# Machine-learning estimates for possibly hypothetical materials

* cubic RbHf₂Zr₄As₃Se₆ (space group I-43m): ML-r²SCAN, from the Fermi surface average plasma frequency 2.8 eV